Properties predicted by machine learning for real and hypothetical materials:

crystal  symmetry  system  theory  result
LiMnBrO6  P1  at 300 K  ML-r2SCAN  lattice thermal conductivity κl in the absence of isotopic disorder 4.5 W/(m K)
KLi2Cu3As2  R-3m, #166  evaluated at temperature T = 300 K  ML-r2SCAN+rVV10  lattice thermal conductivity κl in the absence of isotopic disorder 2.29 W/(m K)
Al2Zn3In4O12  P21, #4  -  ML-r2SCAN  average LTC at 300 K excluding isotope scattering, from r2SCAN Boltzmann transport calculations 8.6 W/(m K)
Cs2TiSe4  C2/m, #12  evaluated at temperature T = 300 K  ML-r2SCAN+rVV10  lattice thermal conductivity κl in the absence of isotopic disorder 0.55 W/(m K)
MgIn4P4Te  Imm2  temperature: 300  ML-r2SCAN+rVV10  average LTC at 300 K excluding isotope scattering, from r2SCAN Boltzmann transport calculations 13.1 W/(m K)
calcium metasilicate  Pnma, #62  -  ML-r2SCAN  average LTC at 300 K excluding isotope scattering, from r2SCAN Boltzmann transport calculations 11.5 W/(m K)
Hf2ZnNiW2N8  C2/m, #12  temperature: 300  ML-r2SCAN  average LTC at 300 K excluding isotope scattering, from r2SCAN Boltzmann transport calculations 6.6 W/(m K)
LiMoO2(NO4)  P21/c, #14  evaluated at temperature T = 300 K  ML-r2SCAN  lattice thermal conductivity κl in the absence of isotopic disorder 1.15 W/(m K)
BaMg2Al4GaSb7  P-1  at 300 K  ML-r2SCAN  lattice thermal conductivity κl in the absence of isotopic disorder 1.66 W/(m K)
Sn4SeS3  P-1  -  ML-r2SCAN+rVV10  average LTC at 300 K excluding isotope scattering, from r2SCAN Boltzmann transport calculations 1.79 W/(m K)
BaNaHgRuO5  I-42d, #122  evaluated at temperature T = 300 K  ML-r2SCAN  lattice thermal conductivity κl in the absence of isotopic disorder 1.34 W/(m K)
RaLaAlO4  P212121, #19  -  ML-r2SCAN  average LTC at 300 K excluding isotope scattering, from r2SCAN Boltzmann transport calculations 1.99 W/(m K)